Rough figures, taken from calculations and perturbed at random.

Modelling the ($\mathrm{C_{O}}$ + $\mathrm{La_{Zr}}$) complex in monoclinic zirconia (P2$_1$/c) with approximate HSE06, one finds that the metastable E$_c$ − ε(+3/+4) is 3.51 eV.
Note on La on Hf's site next to La on Hf's site in HfZrO4 (Pc, an ordered alloy) (remark: La_Hf–La_Hf(-2) can rearrange into a lower defect; La_Hf–La_Hf can rearrange into a lower defect): metastable E$_c$ − ε(−2/−1) with approximate HSE06 is about 4.53 eV.
With approximate HSE06, the metastable E$_c$ − ε(−1/0) for the ($\mathrm{C_{O}}$ + $\mathrm{Ta_{Hf}}$) complex in hafnium oxide (Pca2$_1$) is about 2.8 eV.
We consider the ($\mathrm{Mg_{Hf}}$ + $\mathrm{Sr_{Hf}}$) complex in o-hafnium oxide (Pca2$_1$) (remark: the host may rearrange around Mg_Hf–Sr_Hf(-2)), for which the approximate HSE06 metastable E$_c$ − ε(−2/−1) is 4.9 eV.
When La on Zr's site next to N on O's site in HfZrO4 (Pc, an ordered alloy) (remark: La_Zr–N_O(+4) has rearranged away from the named sites; La_Zr–N_O(+4) may not be converged) is treated with approximate HSE06, the metastable E$_c$ − ε(+4/+5) is about 5.4 eV.
If you need the metastable E$_c$ − ε(0/+1) for F on O's site next to Ga on Mg's site in MgO (Fm-3m), approximate HSE06 gives about 2.06 eV.
When $\mathrm{V_{Sn}}$ in rutile tin dioxide (P4$_2$/mnm) (remark: v_Sn can rearrange into a lower defect) is treated with approximate HSE06, the metastable E$_c$ − ε(−3/−2) is 0.8 eV.
Result for the ($\mathrm{C_{O}}$ + $\mathrm{In_{Ga}}$) complex in monoclinic gallium oxide (remark: the host may rearrange around C_O–In_Ga(+2)), approximate HSE06 level, metastable E$_c$ − ε(+1/+2): about 1.75 eV.
In this work, the metastable E$_c$ − ε(0/+1) for the ($\mathrm{P_{Si}}$ + $\mathrm{V_{O}}$) complex in hafnium silicate (I4$_1$/amd) at the approximate HSE06 level is 1.6 eV.
Applied to the ($\mathrm{Al_{Hf}}$ + $\mathrm{Ti_{Hf}}$) complex in ferroelectric orthorhombic hafnium oxide (remark: Al_Hf–Ti_Hf(-6) may not be converged), approximate HSE06 gives the metastable E$_c$ − ε(−6/−5) as about 0.50 eV.
Note on the ($\mathrm{Al_{Hf}}$ + $\mathrm{H_{i}}$) complex in hafnium oxide (Pca2$_1$): metastable E$_c$ − ε(−2/−1) with approximate HSE06 is 2.42 eV.
Method: approximate HSE06; property: metastable E$_c$ − ε(−1/0); structure: the ($\mathrm{Cl_{O}}$ + $\mathrm{Na_{Cu}}$) complex in cuprite cuprous oxide (remark: Cl_O–Na_Cu(-1) has rearranged away from the named sites); value: about 0.76 eV.
